SnTe (tin telluride) (space group Pnma, orthorhombic), Te_Sn + Sn_Te antisite pair, charge: 0 | ML-r2SCAN+rVV10 | swap energy ΔE_swap for two nearby atoms 2.14 eV